Rough figures, taken from calculations and perturbed at random.

Approximate hybrid DFT (HSE06) binding energy (positive if they attract) (between neutral defects) for S on P's site next to a vacancy of P in zinc-blende GaP (F-43m) (remark: the host may rearrange around S_P–v_P(0); S_P–v_P can rearrange into a lower defect; v_P can rearrange into a lower defect): about 1.63 eV.
Using approximate hybrid DFT (HSE06), we find that the binding energy (positive if they attract) (between neutral defects) for the Si_i–As_Si center in Si-I (remark: As_Si–Si_i(0) has rearranged away from the named sites) is about 1.2 eV.
At the approximate hybrid DFT (HSE06) level, the binding energy (positive if they attract) (between neutral defects) for the Mo_In–Al_In center in bixbyite In2O3 is -0.33 eV.
The binding energy (positive if they attract) (between neutral defects) obtained with approximate hybrid DFT (HSE06) for C on As's site next to Mg on Ga's site in zinc-blende GaAs (F-43m) is about 0.3 eV.
For the V_Si–P_Si center in c-Si, the approximate hybrid DFT (HSE06) binding energy (positive if they attract) (between neutral defects) is about 1.8 eV.
The predicted binding energy (positive if they attract) (between neutral defects) for the V_Ga–Zn_Ga center in zinc-blende GaSb (remark: the host may rearrange around Zn_Ga–v_Ga(0)), using approximate hybrid DFT (HSE06), is 0.4 eV.
In the case of the V_O–Y_Hf center in monoclinic HfO2 (P21/c), the binding energy (positive if they attract) (between neutral defects) from approximate hybrid DFT (HSE06) is 4.2 eV.
Within the approximate hybrid DFT (HSE06) approximation, the binding energy (positive if they attract) (between neutral defects) for C on N's site next to a vacancy of B in h-BN (P63/mmc) (remark: C_N–v_B(0) can rearrange into a lower defect; C_N–v_B can rearrange into a lower defect; v_B can rearrange into a lower defect) takes the value about 2.0 eV.
Here the binding energy (positive if they attract) (between neutral defects) for the Y_Zr–Ca_Zr center in baddeleyite (O2Zr) (remark: the host may rearrange around Ca_Zr–Y_Zr(0); the host may rearrange around Ca_Zr(0)) is given by approximate hybrid DFT (HSE06) as 0.9 eV.
Entry for the W_Hf–Ga_Hf center in monoclinic hafnium zirconium oxide HfZrO4 (Pc, ordered arrangement of the alloy atoms) (remark: a level of Ga_Hf–W_Hf may be missing): approximate hybrid DFT (HSE06) binding energy (positive if they attract) (between neutral defects) = about 2.5 eV.
If you need the binding energy (positive if they attract) (between neutral defects) for a defect pair of a silicon vacancy and vanadium substituting for silicon in 4H-CSi (P63mc) (remark: vanadium_Si–v_Si(0) can rearrange into a lower defect; vanadium_Si–v_Si can rearrange into a lower defect; v_Si can rearrange into a lower defect), approximate hybrid DFT (HSE06) gives about 0.50 eV.
In the approximate hybrid DFT (HSE06) description of the Te_As–O_As center in zinc-blende AsGa (remark: the host may rearrange around O_As–Te_As(0)), the binding energy (positive if they attract) (between neutral defects) is about 1.20 eV.
Q: What is the approximate hybrid DFT (HSE06) binding energy (positive if they attract) (between neutral defects) for the Mg_Al–Ga_Al center in θ-Al2O3? A: -0.57 eV.
Checked the approximate hybrid DFT (HSE06) binding energy (positive if they attract) (between neutral defects) for Si on Hf's site next to a vacancy of O in HfSiO4 (I41/amd) and got about 0.28 eV.
